Neural-network predictions for known or invented materials (not simulated directly):

When NaRhTe<sub>2</sub> in P-3m1, no. 164 is calculated with ML-r2SCAN meta-GGA, the B<sub>0</sub> is 46.7 GPa.

When Sr<sub>2</sub>Au<sub>3</sub>Zn<sub>2</sub> in Cmcm, no. 63 is calculated with ML-r2SCAN meta-GGA, the B<sub>0</sub> is 62 GPa.

When VAs<sub>2</sub>O<sub>7</sub> in R-3c, no. 167 is calculated with ML-r²SCAN+rVV10, the B<sub>0</sub> is 55 GPa.

We ran ML-r2SCAN meta-GGA on La<sub>3</sub>MnAl<sub>3</sub>Ni<sub>2</sub> in P-62m, no. 189 and found that its B<sub>0</sub> is 69 GPa.

When Ti<sub>4</sub>Cu<sub>6</sub>B<sub>3</sub>Ir<sub>3</sub> in R32, no. 155 is calculated with ML-r2SCAN meta-GGA, the B<sub>0</sub> is 208 GPa.

We ran ML-GGA-PBEsol on La<sub>3</sub>RuRh in P2<sub>1</sub>/c, no. 14 and found that its B<sub>0</sub> is 57 GPa.

When Be<sub>2</sub>Si<sub>6</sub>Sn<sub>2</sub>SbAs<sub>11</sub> in P-1, no. 2 is calculated with ML-r2SCAN meta-GGA, the B<sub>0</sub> is 60 GPa.

When SrGeMoO<sub>6</sub> in P312, no. 149 is calculated with ML-r2SCAN meta-GGA, the B<sub>0</sub> is 108 GPa.

We ran ML-r2SCAN meta-GGA on Nb2O5 in Cmcm and found that its B<sub>0</sub> is 108 GPa.

When ZnGa<sub>2</sub>GeAs<sub>4</sub> in I-4, no. 82 is calculated with ML-r2SCAN meta-GGA, the B<sub>0</sub> is 71 GPa.

When Ti5Pd3 in P63/mcm is calculated with ML-GGA-PBEsol, the B<sub>0</sub> is 157 GPa.

When SrRh<sub>7</sub> in Fm-3m, no. 225 is calculated with ML-r2SCAN meta-GGA, the B<sub>0</sub> is 194 GPa.

When MgIn2Ga2 in I4/mmm is calculated with ML-r2SCAN meta-GGA, the B<sub>0</sub> is 49.4 GPa.

We ran ML-r2SCAN meta-GGA on Ba<sub>2</sub>LaMoO<sub>6</sub> in Fm-3m, no. 225 and found that its B<sub>0</sub> is 133 GPa.

When ZrMoAl<sub>6</sub> in P4/mmm, no. 123 is calculated with ML-r²SCAN+rVV10, the B<sub>0</sub> is 128 GPa.

We ran ML-r2SCAN meta-GGA on Mg<sub>2</sub>TiRh<sub>5</sub>B<sub>2</sub> in P4/mbm, no. 127 and found that its B<sub>0</sub> is 199 GPa.